Q: What does ML-r2SCAN meta-GGA give for monoclinic Hf₂Pd₅Pt₅ (C2/m, No. 12)?
A: The λ × ρ0 is 16 ×10⁻¹⁶ Ω m².

Task: estimate the ML-r2SCAN meta-GGA result for monoclinic Y₉MgMn₄Cr₈Ru₂ (P2₁, No. 4).
Answer: λ × ρ0 48 ×10⁻¹⁶ Ω m²

Q: What does ML-r2SCAN meta-GGA give for monoclinic Sc₄BeRh (C2/m, No. 12)?
A: The λ × ρ0 is 21 ×10⁻¹⁶ Ω m².

Task: estimate the ML-r2SCAN meta-GGA result for trigonal Sr₂PdZn₆ (P-3m1, No. 164).
Answer: λ × ρ0 15 ×10⁻¹⁶ Ω m²

Task: estimate the ML-r2SCAN meta-GGA result for tetragonal Mn₂RhAl₈ (P4/mmm, No. 123).
Answer: λ × ρ0 19 ×10⁻¹⁶ Ω m²

Q: What does ML-r2SCAN meta-GGA give for orthorhombic Hf₂Nb₉Tc (Pmm2, No. 25)?
A: The λ × ρ0 is 9 ×10⁻¹⁶ Ω m².

Q: What does ML-r2SCAN meta-GGA give for TiFeCuSn (F-43m)?
A: The λ × ρ0 is 21 ×10⁻¹⁶ Ω m².

Task: estimate the ML-r2SCAN meta-GGA result for cubic Ge₃Ir (Pm-3n, No. 223).
Answer: λ × ρ0 15 ×10⁻¹⁶ Ω m²

Q: What does ML-r2SCAN meta-GGA give for orthorhombic Y₂Zn₃ (Cmce, No. 64)?
A: The λ × ρ0 is 18 ×10⁻¹⁶ Ω m².

Task: estimate the ML-r2SCAN meta-GGA result for BaSrLa2O4 (P4/mmm).
Answer: λ × ρ0 18 ×10⁻¹⁶ Ω m²

Q: What does ML-r2SCAN meta-GGA give for tetragonal Nb₂MoIr₉ (P4/mmm, No. 123)?
A: The λ × ρ0 is 13 ×10⁻¹⁶ Ω m².

Task: estimate the ML-r2SCAN meta-GGA result for GaFe2Co6Cu2Si3 (P-3).
Answer: λ × ρ0 15 ×10⁻¹⁶ Ω m²

Q: What does ML-r2SCAN meta-GGA give for Nb4V2C3P3 (C2/c)?
A: The λ × ρ0 is 16 ×10⁻¹⁶ Ω m².

Task: estimate the ML-r2SCAN meta-GGA result for tetragonal LaAu₂BaZn₄ (P4/nmm, No. 129).
Answer: λ × ρ0 17 ×10⁻¹⁶ Ω m²

Q: What does ML-r2SCAN meta-GGA give for SrCuMgSi2 (I-4m2)?
A: The λ × ρ0 is 21 ×10⁻¹⁶ Ω m².

Q: What does ML-r2SCAN meta-GGA give for orthorhombic Zr₄Ti₇V₈Cu (C222₁, No. 20)?
A: The λ × ρ0 is 23 ×10⁻¹⁶ Ω m².

Task: estimate the ML-r2SCAN meta-GGA result for orthorhombic Ti₅TeIr₉Pt₂ (P222₁, No. 17).
Answer: λ × ρ0 24 ×10⁻¹⁶ Ω m²

Q: What does ML-r2SCAN meta-GGA give for rhombohedral Y₃Zn₃CrMoIr (R3m, No. 160)?
A: The λ × ρ0 is 30 ×10⁻¹⁶ Ω m².

Q: What does ML-r2SCAN meta-GGA give for monoclinic InHf₃S₆ (C2/m, No. 12)?
A: The λ × ρ0 is 32 ×10⁻¹⁶ Ω m².

Task: estimate the ML-r2SCAN meta-GGA result for monoclinic La₃Au₇Hf₄ (C2/m, No. 12).
Answer: λ × ρ0 25 ×10⁻¹⁶ Ω m²

Q: What does ML-r2SCAN meta-GGA give for tetragonal Sc₃TaPt₆Rh₄Au₁₈ (P4/mmm, No. 123)?
A: The λ × ρ0 is 16 ×10⁻¹⁶ Ω m².

Task: estimate the ML-r²SCAN+rVV10 result for Cu11CoIn4S16 (P-4).
Answer: λ × ρ0 32 ×10⁻¹⁶ Ω m²

Task: estimate the ML-r2SCAN meta-GGA result for trigonal MgGa₂Ge₂ (P-3m1, No. 164).
Answer: λ × ρ0 28 ×10⁻¹⁶ Ω m²

Task: estimate the ML-r2SCAN meta-GGA result for Co5S4O (R-3m).
Answer: λ × ρ0 31 ×10⁻¹⁶ Ω m²

Task: estimate the ML-r2SCAN meta-GGA result for Sc4NbAuAl2 (R-3m).
Answer: λ × ρ0 21 ×10⁻¹⁶ Ω m²

Task: estimate the ML-r2SCAN meta-GGA result for Ti3CuZn2 (Ibam).
Answer: λ × ρ0 19 ×10⁻¹⁶ Ω m²

Q: What does ML-r2SCAN meta-GGA give for rhombohedral Ba₄Pd₁₂SeO (R3m, No. 160)?
A: The λ × ρ0 is 42 ×10⁻¹⁶ Ω m².

Task: estimate the ML-r2SCAN meta-GGA result for tetragonal CoRu₄In₅ (P4/mmm, No. 123).
Answer: λ × ρ0 13 ×10⁻¹⁶ Ω m²

Q: What does ML-r2SCAN meta-GGA give for hexagonal VZrAu (P-62m, No. 189)?
A: The λ × ρ0 is 26 ×10⁻¹⁶ Ω m².

Task: estimate the ML-r2SCAN meta-GGA result for trigonal Co₇Cd₂ (P-3m1, No. 164).
Answer: λ × ρ0 10 ×10⁻¹⁶ Ω m²

Task: estimate the ML-r2SCAN meta-GGA result for tetragonal AuZrIr₂Zn (I-4m2, No. 119).
Answer: λ × ρ0 14 ×10⁻¹⁶ Ω m²

Q: What does ML-r2SCAN meta-GGA give for hexagonal CaO₅ (P6/mmm, No. 191)?
A: The λ × ρ0 is 39 ×10⁻¹⁶ Ω m².